Rough figures, taken from calculations and perturbed at random

Within approximate HSE06, a N$_\text{i}$ center in 4H-SiC (remark: N_i can rearrange into a lower defect) is found to have an E$_{CBM}$ - E(+2/+1) of 2.93 eV.

The Al$_\text{C}$–Al$_\text{C}$ center in cubic diamond (C) was studied in approximate HSE06, where its E(-1/-2) - E$_{VBM}$ equals 4.42 eV.

Within approximate HSE06, the As$_\text{N}$–S$_\text{N}$ center in hexagonal GaN is found to have an E$_b$ for Fermi level at the conduction band minimum (energy released on pairing) of 0.17 eV.

Within approximate HSE06, Sr on Hf's site next to Y on Zr's site in HfZrO4 (space group Pc) (an ordered alloy) (remark: the host may rearrange around Sr_Hf–Y_Zr(+1); the host may rearrange around Sr_Hf(+2)) is found to have an E$_b$ for Sr$_\text{Hf}^{••}$ + Y$_\text{Zr}$′ ⇌ (Sr$_\text{Hf}$-Y$_\text{Zr}$)$^{•}$ (energy released on pairing) of 0.02 eV.

The V$_\text{S}$–V$_\text{S}$ center in tungstenite (WS$_2$) (space group P6$_3$/mmc) was studied in approximate HSE06, where its E$_b$ for V$_\text{S}$′ + V$_\text{S}^{×}$ ⇌ (V$_\text{S}$-V$_\text{S}$)′ (energy released on pairing) equals 0.17 eV.

Within approximate r2SCAN, Ru migration by the vacancy mechanism in W (space group Im-3m) (bcc, on W's site, paired with a vacancy of W) is found to have an E$_{mig}$ for 3D diffusion of 2.09 eV.

The Sb$_\text{Ge}$–H$_\text{i}$ center in argutite (GeO$_2$) was studied in approximate HSE06, where its E$_b$ for Fermi level in the middle of the gap (energy released on pairing) equals -0.46 eV.

Within approximate HSE06, the Sc$_\text{Hf}$–Zr$_\text{Hf}$ center in monoclinic HfO$_2$ is found to have an E(0/-1) - E$_{VBM}$ of 0.48 eV.

Within approximate r2SCAN, Al migration by the vacancy mechanism in Sc2O3 (space group Ia-3) (bixbyite, on Sc's site, paired with a vacancy of Sc, charge -3) is found to have an E$_{mig}$ for 3D diffusion of 2.04 eV.

The Ge$_\text{Zr}$–O$_\text{i}$ center in monoclinic ZrO$_2$ (space group P2$_1$/c) was studied in approximate HSE06, where its E(+2/+1) - E$_{VBM}$ equals 1.26 eV.

The In$_\text{Ga}$–In$_\text{Ga}$ center in beta-Ga$_2$O$_3$ was studied in approximate HSE06, where its E$_b$ for neutral defects (energy released on pairing) equals 0.11 eV.

Li on Mg's site next to interstitial H in MgO (space group Fm-3m) was studied in approximate HSE06, where its E$_b$ for neutral defects (energy released on pairing) equals 6.99 eV.